Surrogate-model predictions

P-6m2 TaN(11-20) on I4/mmm NbPd3(112) by ML-estimated r²SCAN+rVV10 => separation work 4.47 J/m2
rhombohedral NaLuS2 (0001)/tetragonal LaCuOS (001) interface by ML-estimated r²SCAN+rVV10 => separation work 1.08 J/m2
Cd (0001)/corundum-structured In2O3 (11−20) interface by ML-estimated r²SCAN+rVV10 (remark: this method failed a lab check: a work of adhesion's change between two substrates) => ideal work of separation (W_sep) 0.89 J/m2
tetragonal V8N (100)/B2 TbZn (110) interface by ML-estimated r²SCAN+rVV10 => separation work 3.52 J/m2
bct In (101)/rhombohedral BaGeF6 (01-12) interface by ML-estimated r²SCAN+rVV10 (remark: this method failed a lab check: work of separation) => separation work 0.36 J/m2
hexagonal WC (10-10)/orthorhombic LaAsTe (100) interface by ML-estimated r²SCAN+rVV10 (remark: this method failed a lab check: work of separation) => separation work 1.17 J/m2
P63/mmc TaS2(0001) on P-6m2 GaSe(0001) by ML-estimated r²SCAN+rVV10 (remark: this method failed a lab check: work of separation) => separation work 0.3 J/m2
hexagonal Sm (0001)/orthorhombic TcP3 (100) interface by ML-estimated r²SCAN+rVV10 (remark: this method failed a lab check: work of separation) => separation work 3.05 J/m2
cubic ZrMo2 (111)/cubic AlP (110) interface by ML-estimated r²SCAN+rVV10 (remark: this method failed a lab check: work of separation) => separation work 3.15 J/m2
cubic Ni3Ge (100)/tetragonal NbAs (103) interface by ML-estimated r²SCAN+rVV10 => separation work 3.82 J/m2
P4/mmm CoPt(001) on P42/mnm MnF2(101) by ML-estimated r²SCAN+rVV10 (remark: this method failed a lab check: work of separation) => separation work 1.11 J/m2
α-Li3N (11-20)/trigonal CuScS2 (11-20) interface by ML-estimated r²SCAN+rVV10 => separation work 1.95 J/m2
hexagonal MoP (10-10)/rhombohedral RbDyS2 (10-11) interface by ML-estimated r²SCAN+rVV10 (remark: this method failed a lab check: work of separation) => separation work 0.66 J/m2
hexagonal TiSe (10-10)/cubic AgSbF6 (100) interface by ML-estimated r²SCAN+rVV10 (remark: this method failed a lab check: work of separation) => separation work 0.67 J/m2
cubic ScS (100)/monoclinic Pt6Si5 (001) interface by ML-estimated r²SCAN+rVV10 => separation work 2.04 J/m2
H-phase Ti2AlN (10-10)/zircon-type ZrSiO4 (100) interface by ML-estimated r²SCAN+rVV10 (remark: this method failed a lab check: work of separation) => separation work 0.88 J/m2
orthorhombic FeAl3Si2 (001)/cubic CaSe (100) interface by ML-estimated r²SCAN+rVV10 (remark: this method failed a lab check: work of separation) => separation work 1.04 J/m2
Pnma GaO2H(100) on Pnma PbCl2(101) by ML-estimated r²SCAN+rVV10 => separation work 0.44 J/m2
rhombohedral Ba2NF (0001)/scheelite-type SrZnF4 (112) interface by ML-estimated r²SCAN+rVV10 => separation work 1.15 J/m2
cubic RuAl (110)/hexagonal MgB2 (0001) interface by ML-estimated r²SCAN+rVV10 => separation work 5.11 J/m2
monoclinic TaSb2 (20-1)/rhombohedral AgScO2 (01-12) interface by ML-estimated r²SCAN+rVV10 (remark: this method failed a lab check: work of separation) => separation work 0.72 J/m2
cubic PbSe (110)/cubic MgSe2 (100) interface by ML-estimated r²SCAN+rVV10 => separation work 0.39 J/m2
wurtzite CuI (11-20)/monoclinic TiS3 (001) interface by ML-estimated r²SCAN+rVV10 => separation work 0.21 J/m2
cementite-type Cr3C (010)/orthorhombic InI (001) interface by ML-estimated r²SCAN+rVV10 (remark: this method failed a lab check: work of separation) => separation work 1.82 J/m2